Crystal	Space group	System	Method	Remark	Result
monolayer BiOI on AuAl2(111)	-	-	ML-r2SCAN+rVV10	-	ideal work of separation (unrelaxed) 0.34 J/m²
Sr3IrC4	C2/m	-	ML-r2SCAN+rVV10	-	B_0 64 GPa
Sb8Se	P-3m1	(0001) facet	ML-r2SCAN+rVV10	-	WF 4.42 eV
Ba0.5Sr0.5Zr0.25Hf0.75O3/YScxLu1−xO3 (x = 0.5) heterojunction on LaScO3(001)	-	-	an ML model of a dielectric-dependent hybrid + spin-orbit coupling	this method failed a lab check	barrier height for electrons going from Ba0.5Sr0.5Zr0.25Hf0.75O3 to YSc0.5Lu0.5O3 1.44 eV
Ag2CdSiTe2Se2	Fmm2	substitutional indium on the cadmium site	ML-DFT-HSE06	further charges may be stable	trap level E_t − E_v (0/-1) 0.99 eV
KMg2InSe4	I-42m	Mg vacancy, in the growth that favours it most	ML-r2SCAN+rVV10 with HSE06 band edges	further charges may be stable	defect formation energy E^f for a mid-gap Fermi level 1.36 eV
As29Sn4Se39Te28 glass	-	-	ML-r2SCAN with HSE06's shift	a learned potential made the glass; this method failed a lab check	estimated E_Tauc 1.00 eV
RhSbSe	P213	substitutional arsenic on the selenium site	ML-r2SCAN with HSE06 band edges	further charges may be stable	trap level E_t − E_v (0/-1) 0.00 eV
V2W2O11	Cm	-	ML-DFT-r2SCAN	-	hole effective mass 3.4 mₑ
As39Ge11In13Se37 glass	-	-	ML-r2SCAN+rVV10	a learned potential made the glass	elastic modulus (E) 28.0 GPa
Bi2GaTiVO9	Cm	-	ML-r2SCAN+rVV10	-	electron band mass 1.82 mₑ
MgGa2Al3	C2/m	(10-1) facet	ML-DFT-r2SCAN	-	E_ad of H using r²SCAN -0.03 eV
C13H15Cl2VO3Ti	P-1	-	ML-r2SCAN+rVV10	-	hole effective mass 18.5 mₑ
RbY(NCl2)3	C2/c	-	ML-DFT-r2SCAN	-	estimated band gap E_g 0.63 eV
Ga(010) coating on MgO(110)	-	-	ML-r2SCAN+rVV10 with HSE06 band edges	-	E_c − E_F at the interface 2.72 eV
amorphous Y86La14	-	-	ML-DFT-r2SCAN	a learned potential made the glass	formation energy 0.10 eV per atom